Estimates for ideal, clean interfaces

tetragonal TaO2(100) on bcc K(111); surrogate r2SCAN+rVV10; work of separation 1.03 J/m²
chalcopyrite AgAlTe2(110) on orthorhombic InSbS3(001); surrogate r2SCAN+rVV10; work of separation 0.32 J/m²
pyrite-type CuS2(100) on monoclinic HfTe3(001); surrogate r2SCAN+rVV10; work of separation 0.31 J/m²
Pnma Ni2Si(101) on P63/mmc AuSn(0001); surrogate r2SCAN+rVV10; work of separation 2.54 J/m²
P6/mmm SrPd5(10-10) on Pnma Ni3B(001); surrogate r2SCAN+rVV10; work of separation 4.39 J/m²
orthorhombic W2C(010) on hexagonal PbI2(0001) [4H polytype]; surrogate r2SCAN+rVV10 (remark: this method failed a lab check: work of separation); work of separation 1.29 J/m²
Al3Sc(111) bonded to diamond-structured C(111); surrogate r2SCAN+rVV10 (remark: this method failed its lab check); work of separation 1.24 J/m²
L12 VIr3(100) on hexagonal LaZn5(0001); surrogate r2SCAN+rVV10; work of separation 4.47 J/m²
hexagonal Mg(10-10) on orthorhombic perovskite NaMgF3(001); surrogate r2SCAN+rVV10 (remark: this method failed a lab check: work of separation); work of separation 0.62 J/m²
tetragonal VNi3(101) on hexagonal C(0001); surrogate r2SCAN+rVV10; work of separation 1.49 J/m²
trigonal Ag2F(01-11) on tetragonal Ni3P(101); surrogate r2SCAN+rVV10; work of separation 1.89 J/m²
perovskite Ti3AlC(111) on orthorhombic V3B4(001); surrogate r2SCAN+rVV10; work of separation 5.14 J/m²